{"compound": "P6422 TaSi2(10-10) on F-43m BN(110)", "method": "ML-r2SCAN+rVV10 with HSE06 band edges", "remark": "this method failed a lab check", "Schottky barrier to the conduction band [eV]": 2.74}
{"compound": "MgSe0.1875Te0.8125/AlSb on InAs(001)", "method": "ML-HSE06 + spin-orbit coupling", "remark": "this method failed a lab check", "CBM of AlSb relative to MgSe0.1875Te0.8125 [eV]": -0.10}
{"compound": "monoclinic BeP2 (beryllium diphosphide)", "space_group": "No. 15", "system": "carbon-for-phosphorus substitution (CP), growth conditions giving the lowest defect formation energy", "method": "ML-r2SCAN with HSE06 band edges", "remark": "further charges may be stable", "ΔHf (EF = E_VBM + Eg/2) [eV]": 1.69}
{"compound": "triclinic C20H12F6O4 (010)", "space_group": "No. 2", "system": "from the bulk band edges", "method": "ML-r2SCAN+rVV10", "ionisation energy [eV]": 5.79}